Estimated by a model fitted to DFT

Q: What does ML-predicted HSE06 give for Ta on Sr's site next to a vacancy of O in antiferrodistortive SrTiO3 (remark: shallow levels aren't counted)?
A: The +4/+3 ionization level above the VBM is 2.97 eV.

Q: What does ML-predicted HSE06 give for a complex of Ta on the Ge site and Ti in place of one Ge atom in quartz-type GeO2 (remark: shallow levels aren't counted)?
A: The thermodynamic +1/0 level above the valence band is 5.03 eV.

Q: What does ML-estimated HSE06 give for As on Ga's site next to In on Ga's site in β-Ga2O3 (remark: shallow levels aren't counted)?
A: The +2/0 level, VBM-referenced is 2.89 eV.

Q: What does ML-estimated HSE06 give for a complex of antimony replacing a silicon atom and a Cu_i interstitial in silicon (remark: shallow levels aren't counted)?
A: The transition level above valence band (+2/+1) is 0.63 eV.

Task: estimate the surrogate HSE06 result for substitutional B on the C site directly beside a single Ag atom replacing Si in 4H-SiC (remark: shallow levels aren't counted).
Answer: 0/-1 ionization level above the VBM 1.19 eV

Task: estimate the ML-predicted HSE06 result for the nearest-neighbour pair of an empty Ga lattice site and the Hf_Ga substitutional defect in α-GaN (remark: shallow levels aren't counted).
Answer: ε(+1/0) − E_V 0.79 eV

Q: What does ML-HSE06 give for a vanadium interstitial defect complexed with a H interstitial defect in alpha-quartz silica (space group P3221) (remark: shallow levels aren't counted)?
A: The charge-state transition level (0/1−) referenced to the VBM is 7.25 eV.

Q: What does ML-predicted HSE06 give for a Sn atom occupying a Hf site next to an extra, interstitial Mn atom in monoclinic HfO2 (space group P21/c) (remark: shallow levels aren't counted)?
A: The ε(0/-1) − E_V is 4.27 eV.

Task: estimate the ML-HSE06 result for Y occupying one Hf site adjacent to the S_O substitutional defect in hafnon, HfSiO4 (remark: shallow levels aren't counted).
Answer: -1/-2 level relative to the VBM 7.24 eV

Q: What does ML-estimated HSE06 give for Fe occupying one Hf site in the first coordination shell of the N-on-O substitution in HfZrO4 (space group Pc) (an ordered alloy) (remark: shallow levels aren't counted)?
A: The 0/-1 level relative to the VBM is 2.29 eV.

Task: estimate the estimated HSE06 result for Cl at an O site paired with Y substituting for Ti in rutile (TiO2) (remark: shallow levels aren't counted).
Answer: +4/+2 charge-state transition energy above the VBM 0.38 eV

Task: estimate the ML-estimated HSE06 result for the N_O-Te_O pair in crystalline InGaZnO4, with Ga and Zn ordered in rows (remark: shallow levels aren't counted).
Answer: +3/+2 thermodynamic level (from VBM) 1.1 eV

Task: estimate the ML-HSE06 result for B on Mo's site next to C on Mo's site in bulk 2H-MoS2 (remark: shallow levels aren't counted).
Answer: location of ε(-2/-3) above the valence band edge 0.9 eV

Task: estimate the surrogate HSE06 result for the Ga_O-Hf_In complex in bixbyite In2O3 (remark: shallow levels aren't counted).
Answer: ε(+6/+4) above the valence band maximum 1.06 eV

Task: estimate the surrogate HSE06 result for a complex of the aluminum vacancy and a vacancy on the aluminum site in θ-Al2O3 (space group C2/m) (remark: shallow levels aren't counted).
Answer: energy of the 0/-1 transition above the valence band top 1.4 eV

Q: What does surrogate HSE06 give for Ca on B's site next to interstitial H in h-BN (remark: shallow levels aren't counted)?
A: The ε(0/-2) referenced to the valence band edge is 5.01 eV.